Crystal, Space group, Theory, Mean electron mass [electron masses]
TlRbSO4, No. 12, ML-r²SCAN, 0.90
NiWO4 (nickel tungstate), No. 12, ML-r2SCAN+U, 3.7